Machine-learning estimates, not calculations

polar orthorhombic HfO2, missing Hf atom beside a P atom occupying a Hf site / estimated HSE06 / binding energy (positive if they attract) (P_Hf(+1) + v_Hf(-4) → P_Hf–v_Hf(-3)): 1.79 eV